{"compound": "α-cristobalite-type SiO₂(111)/Mg(0001) interface", "method": "ML-r²SCAN+rVV10 with HSE06 band edges", "electron injection barrier [eV]": 3.54}
{"compound": "Bi₂CaSiO₆", "space_group": "P4₂/mcm", "system": "F_O", "method": "ML-r²SCAN with HSE06 band edges", "remark": "further charges may be stable", "(1+/0) charge transition level above the VBM [eV]": 2.83}
{"compound": "MoNiCl", "space_group": "Pnma", "method": "ML-r²SCAN, quasi-harmonic to first order", "mean linear thermal expansion coefficient at 300 K from r2SCAN [10⁻⁶/K]": 16.5}
{"compound": "YF₃(111)/Pt(001) interface", "method": "ML-r²SCAN+rVV10 with HSE06 band edges", "electron injection barrier [eV]": 5.18}
{"compound": "Sc₂Sr₂O₅", "space_group": "Pnna", "method": "ML-r²SCANh", "remark": "without LO-TO splitting", "highest phonon wavenumber at q = 0 (without LO–TO splitting) [cm^-1]": 717}
{"compound": "Ga₀.₀₆₂₅In₀.₉₃₇₅P–InSb heterointerface, (110) orientation, at the in-plane lattice constant of Ge", "method": "ML-HSE06 + SOC", "remark": "this method failed a lab check", "VBM of In₀.₉₃₇₅Ga₀.₀₆₂₅P relative to InSb [eV]": -1.69}
{"compound": "P212121 Rb2S5(001) on P63mc BeO(10-10)", "method": "ML-r²SCAN+rVV10", "remark": "this method failed a lab check", "interfacial work of separation [J/m^2]": 0.42}
{"compound": "crystalline NbZrC₂ electrode on amorphous Al₂O₃, with 2 O/nm² at the interface", "method": "ML-r2SCAN", "remark": "a learned potential made the glass; this method failed a lab check", "effective work function (EWF) [eV]": 5.34}
{"compound": "MgNaCsGeO₄", "space_group": "C2/m", "method": "ML-r²SCAN+rVV10", "incompressibility [GPa]": 55}
{"compound": "KCl(110)/Rh(111) interface", "method": "ML-r²SCAN+rVV10 with HSE06 band edges", "electron injection barrier [eV]": 2.80}
{"compound": "Cs3Tl3MoSe8Br4", "space_group": "P-1", "method": "ML-r²SCAN+rVV10", "me* [mₑ]": 3.1}
{"compound": "a-Si₁₂Te₅₆S₃₂", "method": "ML-r²SCAN+rVV10", "remark": "a learned potential made the glass", "formation energy per atom (E_form) [eV atom⁻¹]": -0.13}